Machine-learning estimates for materials that may not exist (not simulated directly).

monolayer ZrS₂ in contact with Td-MoTe₂ by ML-r²SCAN+rVV10 => work of separation without relaxation 0.3 J/m²
amorphous Bi74Ge21Y5 oxide by ML-r2SCAN meta-GGA (remark: a learned potential made the glass) => static dielectric constant ε0 23
rhombohedral Ni₃MoO₆ (space group R3̄), temperature: 300 by ML-r2SCAN meta-GGA => isotropic average of the lattice thermal conductivity tensor at 300 K without isotopic disorder (phonon Boltzmann equation, r2SCAN meta-GGA) 4 W/mK
hexagonal Sc₂Mn₃Cu₉Sb₇ (space group P6̄), (213̄1) facet by ML-r2SCAN meta-GGA => specific surface energy 0.7 J/m²
BaₓCa₁₋ₓZrO₃ (x = 0.5)/La₀.₅Bi₀.₅In₀.₅Y₀.₅O₃ heterojunction, coherently strained to (001)-oriented SrTiO₃ by an ML model of a dielectric-dependent hybrid + spin-orbit coupling (remark: this method failed a lab check) => valence band offset Ev(Ba₀.₅Ca₀.₅ZrO₃) − Ev(La₀.₅Bi₀.₅In₀.₅Y₀.₅O₃) -1.3 eV
monolayer arsenene on Ru(11-20) by ML-r²SCAN+rVV10 => work of separation without relaxation 4.7 J/m²
tetragonal CaCuSF (space group P4/nmm) by ML-r²SCAN+rVV10 => modulus of rigidity 44 GPa
monoclinic cadmium pyrophosphate (space group C2/m) by ML-r²SCANh => high-frequency dielectric constant ε∞ 2.9